Estimates, from a fitted model

For each compound: ML-estimated band gap [electronvolts]; ML-estimated thermal conductivity [W m⁻¹ K⁻¹]; ML-estimated Debye temperature [kelvins]; ML-estimated shear modulus μ [gigapascals]; ML-estimated formation enthalpy [eV/atom]
Ba0.92Ca0.08Se3, 1.62 0.87 200 19.9 -1.2
Lu1.8ZnIn0.2Se4, 1.90 1.75 220 25.3 -1.6
Sr7Hg3Se3S7, 2.42 0.85 220 24.1 -1.7
Bi3BN2O3, 1.85 2.02 240 32.3 -0.9
Cs7EuSi2F17, 4.57 0.79 190 11.0 -3.4
Br8Cs2Hg3, 3.08 0.289 100 6.2 -1.1
Cs2AgTe4V, 0.90 0.54 120 6.3 -0.69
ZnAl1.3Ga0.7O4, 5.75 8.5 670 98 -2.8
Ce0.95Dy0.05Br3, 3.75 0.77 170 13.1 -2.3
Sn0.65Zr0.35O2, 4.37 25.2 580 102 -2.6
Ho2TiZnO6 (space group P21/c), 3.57 2.22 450 78 -3.3
K0.05ScAg0.95O2, 3.95 5.4 360 42.0 -2.5
Hg0.4Cd0.6BrCl, 3.80 0.53 130 8.3 -1.0
K4.9Ag0.1Te3, 1.44 0.87 160 8.2 -1.1
Si0.068Ge0.916Sn0.015Tl0.001, 0.68 8.6 360 47.2 -0.01
Zn0.15Cd0.85Te, 1.61 2.34 170 15.2 -0.52